Within ML-r2SCAN+rVV10, BiTe (bismuth monotelluride) [Fm-3m] is found to have a mean interband ε2 from 800 to 2500 nm of 19.6.
MnTiCrGe<sub>2</sub> [I-4m2] was studied in ML-r²SCAN, where its mean interband ε2 from 800 to 2500 nm equals 27.9.
Within ML-r²SCAN, Mg<sub>4</sub>PdIn<sub>3</sub> [P6<sub>3</sub>mc] is found to have a mean interband ε2 from 800 to 2500 nm of 62.6.
Within ML-r²SCAN, Mg<sub>4</sub>AgAu<sub>5</sub> [P4/mmm] is found to have a mean interband ε2 from 800 to 2500 nm of 35.5.
CaNi<sub>4</sub>B<sub>4</sub> [P4<sub>2</sub>/n] was studied in ML-r²SCAN, where its mean interband ε2 from 800 to 2500 nm equals 32.5.
Within ML-r²SCAN, Ca<sub>2</sub>TaAg [Pmmm] is found to have a mean interband ε2 from 800 to 2500 nm of 31.1.
Sr<sub>2</sub>Ru<sub>2</sub>GeOs [P4mm] was studied in ML-r²SCAN, where its mean interband ε2 from 800 to 2500 nm equals 20.9.
Within ML-r²SCAN, FeRu3Rh2 [Cmmm] is found to have a mean interband ε2 from 800 to 2500 nm of 100.4.
Within ML-r²SCAN, CrNiAl [Cmcm] is found to have a mean interband ε2 from 800 to 2500 nm of 33.5.
Within ML-r²SCAN, Ti<sub>5</sub>CoIr<sub>14</sub>Rh<sub>6</sub> [P-1] is found to have a mean interband ε2 from 800 to 2500 nm of 67.0.
Within ML-r²SCAN, Li<sub>2</sub>CoSi<sub>3</sub> [P6<sub>3</sub>/mmc] is found to have a mean interband ε2 from 800 to 2500 nm of 18.5.
LaYIr<sub>2</sub>Al [Imm2] was studied in ML-r²SCAN, where its mean interband ε2 from 800 to 2500 nm equals 36.2.